Output of a DFT surrogate for possibly hypothetical materials (not calculations).

YCu4Au [F-43m], neutral Cu vacancy, Cu-rich by ML-DFT-r2SCAN => ΔEf 0.91 eV
amorphous Al58Mg27As11La4 oxide by ML-DFT-r2SCAN (remark: a learned potential made the glass) => predicted band gap including tail states 3.73 eV
Na4Ge2S5 [P-1] by ML-r2SCAN+rVV10 => valence-band hole effective mass 1.95 m₀
BaYScTiTe6 [P-31m] by ML-DFT-r2SCAN => predicted VBM–CBM gap 0.40 eV
Ti4ScC2 [Cmcm], Sc and Ti on each other's sites, charge: 0 by ML-DFT-r2SCAN => E_f (close antisite pair) 0.85 eV
As2(STe3)2(STe4) [C2/c] by ML-DFT-r2SCAN => average linear thermal expansivity at T = 300 K 19.4 ppm/°C
antimony(0001)–X1 oxyorthosilicate-type lanthanum oxyorthosilicate (−101) interface by ML-r2SCAN+rVV10 with HSE06 band edges => electron injection barrier 3.51 eV
GST(0001) on top of tetragonal lead titanate (100) by ML-r2SCAN+rVV10 (remark: this method failed a lab check) => separation work 0.40 J/m²